orthorhombic Ga2PtNi5 in Cmmm, #65 by ML-DFT-r2SCAN → free-carrier plasma frequency 3.39 eV